Estimated by a model fitted to DFT

According to surrogate HSE06, Ge on the Hf site next to an O vacancy in ordered Hf0.5Zr0.5O2 (space group Pc, #7) (an ordered alloy) has a binding energy E_b (positive means attraction) for Ge_Hf^{2-} + V_O^{0} ⇌ (Ge_Hf-V_O)^{2-} of 1.22 eV.

At the ML-estimated HSE06 level, Ga on the Si site next to In on the Si site in 4H-SiC (space group P63mc, #186) shows a binding energy E_b (positive means attraction) for Fermi energy at the valence band edge of 0.27 eV.

According to estimated r2SCAN, S hopping between interstitial positions in wurtzite ZnO (charge state -2) has a migration barrier of 1.07 eV.

At the ML-predicted HSE06 level, Ag on a lattice site next to C on a lattice site in c-Si (remark: shallow levels aren't counted) shows an acceptor level (0/-) above E_v of 0.65 eV.

At the ML-predicted HSE06 level, Mo hopping between interstitial positions in diamond-cubic C (charge state +2) shows a migration barrier of 3.58 eV.

At the surrogate HSE06 level, antisite O on the Si sublattice next to an interstitial F atom in alpha-quartz SiO2 (space group P3221, #154) shows a binding energy E_b (positive means attraction) for O_Si^{+} + F_i^{-} ⇌ (O_Si-F_i)^{0} of 3.67 eV.

According to surrogate HSE06, Si on the Al site next to Zn on the Al site in w-AlN (remark: shallow levels aren't counted) has a donor level (+/0) above E_v of 0.41 eV.

According to estimated HSE06, Al on the Zr site next to W on the Zr site in monoclinic ZrO2 (space group P21/c, #14) (remark: shallow levels aren't counted) has an acceptor level (0/-) below E_c of 1.41 eV.